Values estimated by a neural network for possibly hypothetical materials (not first-principles results).

Formula & Symmetry & Method & Estimated band gap [eV] \\
\hline
TiFe8Ni4Pt & P3m1, no. 156 & ML-DFT (r2SCAN) & 0.00 \\